# Properties predicted by machine learning for possibly hypothetical materials (not simulated directly)

[ML-r2SCAN with HSE06 band edges] orthorhombic LaPS (Pnma), arsenic on the sulfur site (AsS) (remark: further charges may be stable): acceptor ionization energy (−/0) = 0.39 eV
[ML-DFT (r2SCAN)] (Cs,Th)O_x-inserted amorphous SiO₂/HfO₂ (inserted cations: 50% Cs, 50% Th) (remark: a learned potential made the glass; this method failed a lab check; the HfO2 is largely crystalline): ΔV_th = -1.159 V
[ML-DFT (r2SCAN)] triclinic LaTaGe (lanthanum tantalum germanide) (P-1): elastic shear modulus = 40.1 GPa
[ML-r2SCAN+rVV10] triclinic C₂₂H₂₄N₄O₄Zn (P-1): predicted VBM–CBM gap = 2.95 eV
[ML-DFT (r2SCAN)] monoclinic Ba-Al-Zn compound Ba₁₀Al₉Zn₆ (C2/c): formation energy = -0.24 eV atom⁻¹
[ML-rev-vdW-DF2] orthorhombic Cr₅Si₂Ge₃Se₉S₆ (Fmmm): formation energy = -0.42 eV atom⁻¹
[ML-DFT (r2SCAN)] triclinic Ba-La-In compound BaLaIn (P1): bulk modulus = 24.9 GPa
[ML-DFT (r2SCAN)] tetragonal La₂ScSnC (lanthanum scandium tin carbide) (P4/mmm), (100) facet: surface formation energy = 0.90 J/m²